Cu3Rb3SiSe8 (P-4)
functional: ML-r2SCAN
Froehlich coupling parameter of the electron polaron: 2.2

NaZnSiO3(OH) (P212121)
functional: ML-r2SCAN
Froehlich coupling parameter of the electron polaron: 2.5

Sr4TiSn2PtO12 (P2_1)
functional: ML-r2SCAN
Froehlich coupling parameter of the electron polaron: 2.1

MgSnGe2As4 (I-4)
functional: ML-r2SCAN
Froehlich coupling parameter of the electron polaron: 0.10

Sr2Ca6ZrSn3O16 (P4_2/ncm)
functional: ML-r2SCAN
Froehlich coupling parameter of the electron polaron: 2.4

Pb3ZrO5 (Pca21)
functional: ML-r2SCAN
Froehlich coupling parameter of the electron polaron: 1.9

K2U7O22 (Pbam)
functional: ML-r2SCAN
Froehlich coupling parameter of the electron polaron: 11

NaLiSb2 (P3)
functional: ML-r²SCAN+rVV10 and r²SCAN
Froehlich coupling parameter of the electron polaron: 0.6

SbSe (P2_1/c)
functional: ML-r²SCAN+rVV10 and r²SCAN
Froehlich coupling parameter of the electron polaron: 0.5

CsSi(V2O7)F (P2_1)
functional: ML-r2SCAN
Froehlich coupling parameter of the electron polaron: 11

BaB2Se4 (Cc)
functional: ML-r²SCAN+rVV10 and r²SCAN
Froehlich coupling parameter of the electron polaron: 2.8

BeZnSn2As4 (I-4)
functional: ML-r2SCAN
Froehlich coupling parameter of the electron polaron: 0.07

K3NaLiTeS6 (Pm)
functional: ML-r²SCAN+rVV10 and r²SCAN
Froehlich coupling parameter of the electron polaron: 3.5

CsPrSiSe4 (P2_1)
functional: ML-r²SCAN+rVV10 and r²SCAN
Froehlich coupling parameter of the electron polaron: 3.0

NaTl3Mo2O8 (C2/m)
functional: ML-r2SCAN
Froehlich coupling parameter of the electron polaron: 6

CaLa2Te4 (I-42d)
functional: ML-r²SCAN+rVV10 and r²SCAN
Froehlich coupling parameter of the electron polaron: 1.1